These calculated values have been blurred a little, so none is exact.

The predicted Schottky barrier to the valence band for Ru(0001) (P6₃/mmc) on Mg₂PN₃(100) (Cmc2₁) (remark: this method failed a lab check: a barrier's change between two metals on one substrate), using approximate r2SCAN+rVV10 with HSE06 band edges, is about 2.3 eV.
Approximate r2SCAN predicts the unrelaxed work of adhesion for a-Al₂O₃ with a Cr₃Zr metal gate (remark: a learned potential made the glass) to be 3.1 J m⁻².
For the metastable (-3/-4) thermodynamic transition level above the valence band edge of Vac_La-Ca_La in rhombohedral LaAlO₃ (remark: Ca_La–v_La(-4) may not be converged), approximate HSE06 yields 1.20 eV.
The entry for Ti_Si-C_Si in beta-Si₃N₄ records the approximate PBE0 acceptor ionization energy (0/-1) as 3.24 eV.
Approximate PBE0 predicts the (+1/0) thermodynamic transition level above the valence band edge for N_O-Hf_Al in theta-Al₂O₃ (C2/m) to be 2.2 eV.
Estimated (+2/+1) thermodynamic transition level below the conduction band edge for Nᵢ-Fe_Ga in wurtzite GaN (approximate HSE06): about 3.19 eV.
The valence-band edge of MgS₀.₃₇₅Se₀.₆₂₅ above that of MgSe₀.₉₃₇₅Te₀.₀₆₂₅ that approximate HSE06 with spin–orbit coupling assigns to MgS0.375Se0.625/MgSe0.9375Te0.0625 on InP(001) is about -0.29 eV.
For Ge in the Cu matrix (T = 750 K), the free energy change per solute atom on segregation from the bulk to grain boundaries at the approximate r2SCAN level of theory is -0.23 eV.
Approximate r2SCAN+rVV10 with HSE06 band edges | BiITe on In2Se3-oct (remark: this method failed a lab check: barrier for holes) | valence-band edge of In₂Se₃-oct above that of BiITe | -0.92 eV
The approximate HSE06 functional places the binding energy Eb (positive means attraction) for Fermi energy at the conduction band edge for F on S's site next to interstitial H in 2H-MoS2 (P63/mmc) at 1.21 eV.
With the approximate HSE06 functional, the (+1/0) thermodynamic transition level above the valence band edge for C on N's site next to C on N's site in BN (F-43m) works out to 0.24 eV.
For the valence-band edge of In₀.₉₃₇₅Ga₀.₀₆₂₅As₀.₁₈₇₅P₀.₈₁₂₅ above that of InP of the junction between In₀.₉₃₇₅Ga₀.₀₆₂₅As₀.₁₈₇₅P₀.₈₁₂₅ and InP on InP(001), approximate HSE06 with spin–orbit coupling yields 0.2 eV.
In the approximate r2SCAN description of Ti_Hf-Mg_Hf in ordered Hf₀.₅Zr₀.₅O₂ (Pc, an ordered alloy), the (-2/-3) thermodynamic transition level above the valence band edge is about 3.55 eV.
Note that the approximate r2SCAN shift in band alignment of GaAs with respect to germanium for substitutional C on the Ge site at the GaAs/Ge(001) interface (0.78×10¹⁴ per cm²) is about 0.03 eV.
Property: E_form(vacancy); system: Zn migration by the vacancy mechanism in Pt (Fm-3m, fcc, on Pt's site, paired with a vacancy of Pt); approximate r2SCAN value: about 0.7 eV.
In the approximate r2SCAN description of Pt-vacancy-assisted migration of Pt-site Mg in fcc Pt (Fm3̄m), the activation energy for diffusion (Ea) is about 1.85 eV.
Density functional theory with approximate r2SCAN puts the metastable acceptor ionization energy (0/-1) for Si_Hf-Mg_Hf in monoclinic HfO₂ (P2₁/c) (remark: the host may rearrange around Mg_Hf–Si_Hf(0)) at about 1.0 eV.
We report the approximate HSE06 with spin–orbit coupling valence-band edge of In₀.₃₇₅Al₀.₆₂₅As₀.₈₇₅P₀.₁₂₅ above that of In₀.₃₁₂₅Ga₀.₆₈₇₅As for the junction between In₀.₃₇₅Al₀.₆₂₅As₀.₈₇₅P₀.₁₂₅ and Ga₀.₆₈₇₅In₀.₃₁₂₅As on GaAs(001) as about -0.06 eV.
